Neural-network predictions for materials that may not exist (not simulated directly).

Task: estimate the ML-r2SCAN result for largely disordered BaMo/Al2O3, interfacial oxygen 2 nm⁻² (remark: a learned potential made the glass).
Answer: rigid work of separation 2.56 J/m^2

Q: What does ML-r2SCAN give for crystalline MoAlN2/HfO2 (remark: a learned potential made the glass)?
A: The rigid work of separation is 2.70 J/m^2.

Q: What does ML-r2SCAN give for Ta3Zr on amorphous ZrO2 (remark: a learned potential made the glass)?
A: The rigid work of separation is 3.82 J/m^2.

Q: What does ML-r2SCAN give for Re3Zr/Al2O3, interfacial oxygen 2 nm⁻² (remark: a learned potential made the glass)?
A: The rigid work of separation is 2.90 J/m^2.

Q: What does ML-r2SCAN give for largely disordered Zr3Al/Al2O3, interfacial oxygen 7 nm⁻² (remark: a learned potential made the glass)?
A: The rigid work of separation is 2.53 J/m^2.

Q: What does ML-r2SCAN give for SrV on amorphous HfO2 (remark: a learned potential made the glass)?
A: The rigid work of separation is 2.69 J/m^2.

Task: estimate the ML-r2SCAN result for Ru3Mg/Al2O3 (remark: a learned potential made the glass).
Answer: rigid work of separation 2.00 J/m^2

Q: What does ML-r2SCAN give for Ga3Al on amorphous HfO2 with 2 O/nm² between them (remark: a learned potential made the glass)?
A: The rigid work of separation is 2.36 J/m^2.